| crystal | method | remark | density [g/cm³] |
|---|---|---|---|
| amorphous Hf91Te6Ag3 oxide | ML-r²SCAN+rVV10 | a learned potential made the glass | 9.20 |
| Co<sub>73</sub>Hf<sub>10</sub>P<sub>17</sub> metallic glass | ML-r2SCAN | a learned potential made the glass | 9.35 |
| a-Ge<sub>13</sub>S<sub>11</sub>Se<sub>56</sub>Si<sub>20</sub> | ML-r²SCAN+rVV10 | a learned potential made the glass | 3.44 |
| a-LuHfO<sub>x</sub>N<sub>y</sub> (Lu:Hf = 53:47, O:N = 73:27) | ML-r²SCAN+rVV10 | a learned potential made the glass | 9.66 |
| a-Sb<sub>25</sub>Se<sub>63</sub>Ti<sub>12</sub> | ML-r²SCAN+rVV10 | a learned potential made the glass | 4.94 |
| a-Al<sub>0.55</sub>Si<sub>0.28</sub>Y<sub>0.17</sub>O<sub>1.64</sub> | ML-r²SCAN+rVV10 | a learned potential made the glass | 3.30 |
| a-Sn<sub>0.53</sub>Si<sub>0.28</sub>Al<sub>0.19</sub>O<sub>1.905</sub> | ML-r²SCAN+rVV10 | a learned potential made the glass | 4.78 |
| a-Ga<sub>18</sub>Sb<sub>62</sub>Te<sub>20</sub> | ML-r²SCAN+rVV10 | a learned potential made the glass | 5.94 |
| a-Ge<sub>63</sub>S<sub>10</sub>Se<sub>27</sub> | ML-r²SCAN+rVV10 | a learned potential made the glass | 4.71 |
| a-SrAlO<sub>x</sub>N<sub>y</sub> (Sr:Al = 87:13, O:N = 37:63) | ML-r²SCAN+rVV10 | a learned potential made the glass | 4.08 |
| a-P<sub>8</sub>Sb<sub>59</sub>Te<sub>33</sub> | ML-r²SCAN+rVV10 | a learned potential made the glass | 5.89 |
| amorphous Ni65Bi12Cu16Si7 | ML-r2SCAN | a learned potential made the glass | 9.53 |
| amorphous Sb15Hf26Te59 | ML-r²SCAN+rVV10 | a learned potential made the glass | 7.25 |
| a-B<sub>0.53</sub>Ca<sub>0.24</sub>Si<sub>0.23</sub>O<sub>1.495</sub> | ML-r²SCAN+rVV10 | a learned potential made the glass | 2.42 |
| B<sub>15</sub>La<sub>7</sub>W<sub>78</sub> metallic glass | ML-r2SCAN | a learned potential made the glass | 15.84 |
| a-Se<sub>53</sub>Te<sub>33</sub>Ti<sub>14</sub> | ML-r²SCAN+rVV10 | a learned potential made the glass | 4.87 |
| amorphous Zn70Ge21Si9 oxide | ML-r²SCAN+rVV10 | a learned potential made the glass | 4.93 |
| non-crystalline Ta20.4Pb10.8K4.7O64.2 | ML-r²SCAN+rVV10 | a learned potential made the glass | 7.57 |
| amorphous In49Ga39Zn12 oxide | ML-r²SCAN+rVV10 | a learned potential made the glass | 6.16 |
| amorphous Zn41Si31Sn17Al11 oxide | ML-r²SCAN+rVV10 | a learned potential made the glass | 4.38 |
| Al<sub>18</sub>Fe<sub>68</sub>Nb<sub>14</sub> metallic glass | ML-r2SCAN | a learned potential made the glass | 7.01 |
| a-Si<sub>0.76</sub>Na<sub>0.12</sub>Ti<sub>0.12</sub>O<sub>1.82</sub> | ML-r²SCAN+rVV10 | a learned potential made the glass | 2.38 |
| a-Al<sub>0.48</sub>La<sub>0.26</sub>Hf<sub>0.26</sub>O<sub>1.63</sub> | ML-r²SCAN+rVV10 | a learned potential made the glass | 5.90 |
| Co<sub>63</sub>P<sub>10</sub>Si<sub>9</sub>Ta<sub>18</sub> metallic glass | ML-r2SCAN | a learned potential made the glass | 10.43 |